ML estimates for known or invented materials (not simulated directly)

At the ML-r2SCAN+rVV10 level, BaSiP2 (I4/mcm) shows a hole mass of 0.66 m_e.

At the ML-r²SCAN level, GaAsO3 (P6_3/mmc) shows a hole mass of 1.60 m_e.

According to ML-HSE06 with spin-orbit coupling where it matters, averaged at 300 K, over all directions, Eu3Y4Er2S12 (Pnma) has a mean hole mass in HSE06 of 33 mₑ.

According to ML-r²SCAN, Cs3Lu3BeSn2S9 (Cmcm) has a hole mass of 1.09 m_e.

At the ML-r²SCAN level, C10H16O10Zn (P-1) shows a hole mass of 6.9 m_e.

At the ML-r2SCAN+U+rVV10 level, SnF2Cl2 (C2/m) shows a hole mass of 4.0 m_e.

At the ML-r2SCAN+rVV10 level, C12H11Cl2HgNOLu (P-1) shows a hole mass of 6.6 m_e.

At the ML-r2SCAN+rVV10 level, KUH2Br8 (P-1) shows a hole mass of 14.2 m_e.